{"compound": "amorphous Si82Ti15Al3 oxynitride with 12% N", "method": "ML-r2SCAN+rVV10", "remark": "a learned potential made the glass", "density [g/cc]": 2.5}
{"compound": "amorphous Al0.62Mg0.23Nb0.15Ox", "method": "ML-r2SCAN+rVV10", "remark": "a learned potential made the glass", "density [g/cc]": 3.5}
{"compound": "amorphous La–Ga–Te–Se (28 at.% La, 15 at.% Ga, 26 at.% Te and 31 at.% Se)", "method": "ML-r2SCAN+rVV10", "remark": "a learned potential made the glass", "density [g/cc]": 5.7}
{"compound": "amorphous Ge23Te65S12", "method": "ML-r2SCAN+rVV10", "remark": "a learned potential made the glass", "density [g/cc]": 5.1}
{"compound": "amorphous Nb0.61Hf0.2Zr0.19Ox", "method": "ML-r2SCAN+rVV10", "remark": "a learned potential made the glass", "density [g/cc]": 5.4}
{"compound": "amorphous W80Ti11B9", "method": "ML-DFT (r2SCAN)", "remark": "a learned potential made the glass", "density [g/cc]": 16.3}
{"compound": "amorphous Fe10Te73Se17", "method": "ML-r2SCAN+rVV10", "remark": "a learned potential made the glass", "density [g/cc]": 5.5}
{"compound": "amorphous Sn0.64Al0.36Ox", "method": "ML-r2SCAN+rVV10", "remark": "a learned potential made the glass", "density [g/cc]": 5.7}
{"compound": "amorphous Zr50Ta36Sr14 oxide", "method": "ML-r2SCAN+rVV10", "remark": "a learned potential made the glass", "density [g/cc]": 6.3}
{"compound": "amorphous Ge-Ba-O-N (cation ratio Ge:Ba = 61:39, N/(N+O) = 0.12)", "method": "ML-r2SCAN+rVV10", "remark": "a learned potential made the glass", "density [g/cc]": 4.9}
{"compound": "amorphous Zr0.74Ta0.21Y0.05Ox", "method": "ML-r2SCAN+rVV10", "remark": "a learned potential made the glass", "density [g/cc]": 6.2}
{"compound": "amorphous In72Si13Ga9Sn6 oxide", "method": "ML-r2SCAN+rVV10", "remark": "a learned potential made the glass", "density [g/cc]": 6.2}
{"compound": "amorphous Ga–Sb–Se (49 at.% Ga, 6 at.% Sb and 45 at.% Se)", "method": "ML-r2SCAN+rVV10", "remark": "a learned potential made the glass", "density [g/cc]": 5.0}
{"compound": "amorphous Ta-La-O-N (cation ratio Ta:La = 87:13, N/(N+O) = 0.2)", "method": "ML-r2SCAN+rVV10", "remark": "a learned potential made the glass", "density [g/cc]": 8.0}
{"compound": "Mo–La–Ti–B glass (72 at.% Mo, 9 at.% La, 6 at.% Ti and 13 at.% B)", "method": "ML-DFT (r2SCAN)", "remark": "a learned potential made the glass", "density [g/cc]": 8.6}
{"compound": "amorphous Hf0.57Zr0.36Ba0.07Ox", "method": "ML-r2SCAN+rVV10", "remark": "a learned potential made the glass", "density [g/cc]": 7.7}
{"compound": "amorphous Ge90B10 oxynitride with 38% N", "method": "ML-r2SCAN+rVV10", "remark": "a learned potential made the glass", "density [g/cc]": 4.2}
{"compound": "amorphous Ta0.71Ge0.29Ox", "method": "ML-r2SCAN+rVV10", "remark": "a learned potential made the glass", "density [g/cc]": 6.5}
{"compound": "amorphous Hf-Sr-O-N (cation ratio Hf:Sr = 58:42, N/(N+O) = 0.56)", "method": "ML-r2SCAN+rVV10", "remark": "a learned potential made the glass", "density [g/cc]": 7.3}
{"compound": "amorphous S50Si50 oxide", "method": "ML-r2SCAN+rVV10", "remark": "a learned potential made the glass", "density [g/cc]": 2.6}
{"compound": "amorphous La0.58Ta0.42Ox", "method": "ML-r2SCAN+rVV10", "remark": "a learned potential made the glass", "density [g/cc]": 7.1}
{"compound": "amorphous Al-Si-Hf-O-N (cation ratio Al:Si:Hf = 63:19:18, N/(N+O) = 0.32)", "method": "ML-r2SCAN+rVV10", "remark": "a learned potential made the glass", "density [g/cc]": 4.5}
{"compound": "amorphous Zr67Cu17Al16 oxide", "method": "ML-r2SCAN+rVV10", "remark": "a learned potential made the glass", "density [g/cc]": 5.2}
{"compound": "amorphous Nb67Ni18Si12Co3", "method": "ML-DFT (r2SCAN)", "remark": "a learned potential made the glass", "density [g/cc]": 8.0}
{"compound": "amorphous Zr-La-O-N (cation ratio Zr:La = 70:30, N/(N+O) = 0.35)", "method": "ML-r2SCAN+rVV10", "remark": "a learned potential made the glass", "density [g/cc]": 5.7}
{"compound": "amorphous Ag–Si–Se (44 at.% Ag, 22 at.% Si and 34 at.% Se)", "method": "ML-r2SCAN+rVV10", "remark": "a learned potential made the glass", "density [g/cc]": 6.2}
{"compound": "amorphous Sb–Te–Se (8 at.% Sb, 18 at.% Te and 74 at.% Se)", "method": "ML-r2SCAN+rVV10", "remark": "a learned potential made the glass", "density [g/cc]": 4.8}
{"compound": "amorphous In0.61Al0.18Zn0.11W0.1Ox", "method": "ML-r2SCAN+rVV10", "remark": "a learned potential made the glass", "density [g/cc]": 6.3}
{"compound": "Ga–Ni–Zn glass (66 at.% Ga, 21 at.% Ni and 13 at.% Zn)", "method": "ML-DFT (r2SCAN)", "remark": "a learned potential made the glass", "density [g/cc]": 6.8}
{"compound": "amorphous Co74Ge10Sc16", "method": "ML-DFT (r2SCAN)", "remark": "a learned potential made the glass", "density [g/cc]": 7.4}
{"compound": "amorphous zirconium-tellurium-selenium (40 at.% Zr, 40 at.% Te and 20 at.% Se)", "method": "ML-r2SCAN+rVV10", "remark": "a learned potential made the glass", "density [g/cc]": 5.7}
{"compound": "amorphous S67Zn25W8 oxide", "method": "ML-r2SCAN+rVV10", "remark": "a learned potential made the glass", "density [g/cc]": 3.5}